Note: every value here is a machine-learned estimate of the named method's result; none was calculated or measured. Some random noise has been added.

Based on ML-estimated HSE06, the complex binding energy (sum of the two neutral formation energies minus that of the neutral pair) for a single Pt interstitial and a vacancy on the Ge sublattice on neighbouring sites in SiGe, ordered as zinc blende (the real alloy is random) is estimated at 4.0 eV.
In the case of the TiN(001)/Mo-ended Mo2B(001) (CuAl2 structure) boundary decorated with H at a coverage of 0.42 ML (remark: this method has passed no lab check, and failed one on pairs that react), the relaxed interfacial work of separation from ML-estimated r2SCAN+rVV10 is 1.31 J/m².
In the case of C on a host lattice site at the plane of contact between V3Si (A15) and SiGe(110) (remark: an idealized interface), the segregation energy from ML-estimated r2SCAN is -0.6 eV.
For the defect binding energy (pair and separate parts all uncharged, positive means bound) of a complex of Na at an interstitial site and Be occupying one Ge site at nearest-neighbour separation in SiGe, ordered as zinc blende (the real alloy is random), ML-estimated HSE06 yields 1.73 eV.
The ML-estimated r2SCAN segregation energy per dopant atom for the C-on-Ge substitution at the GdSi/Ge(001) interface (remark: an idealized interface) is -2.5 eV.
This section concerns Ta occupying one Ti site adjacent to an interstitial Cr atom in SrTiO3 (I4/mcm) (remark: all defects neutral), whose defect-defect binding energy in ML-estimated HSE06 is 0.23 eV.
The predicted segregation energy (dopant energy at the best interface site minus that inside the semiconductor) for the CoSi2 (fluorite type)/Ge(110) heterointerface hosting a substitutional Sb atom (remark: an idealized interface), using ML-estimated r2SCAN, is -1.0 eV.
The binding energy (neutral pair relative to its separate neutral parts, positive if bound) for the 1NN complex of Cr at an interstitial site with the Pd interstitial in diamond, according to ML-estimated HSE06, is 3.3 eV.
Going by ML-estimated HSE06, the neutral-pair binding energy (positive when the pair is more stable than its separate neutral parts) for the Mn_i defect with the Cd_La substitutional defect as its nearest neighbour in rhombohedral LaAlO3 should be about 5.2 eV.
Within ML-estimated HSE06, the association energy (energy released on pairing, with all species neutral) for a vacancy on the O sublattice and Co at a site normally held by Zn on neighbouring sites in ZnO comes to about 1.06 eV.
The ML-estimated HSE06 value of the defect-pair binding energy for a single Hf adatom captured by a vacancy on the S sublattice in monolayer MoS2 (remark: all defects neutral) is 2.8 eV.
The entry for interstitial Sc sitting between the Ca film and the Si(001) surface (remark: an idealized interface) records the ML-estimated r2SCAN segregation energy as -0.6 eV.
If you need the relaxed film-substrate work of separation for CuAu(101) on SiC(11-20) (4H structure) with O at a coverage of 0.12 ML between them (remark: not checked against measurements), ML-estimated r2SCAN gives about 2.1 J/m².
Density functional theory with ML-estimated r2SCAN puts the solute segregation energy (energy with the dopant at its preferred interface site less that with it in the semiconductor) for an extra vanadium atom between lattice sites at the interface of WSi2 (MoSi2 type) on Si(001) (remark: an idealized interface) at -2.46 eV.
For an interface between amorphous ScTaO4 and Si(001) containing Sb occupying one Si site (remark: an idealized interface; a learned potential made the glass), the ML-estimated r2SCAN dopant segregation energy (best interface site relative to the semiconductor interior, negative if the interface is preferred) is -0.6 eV.
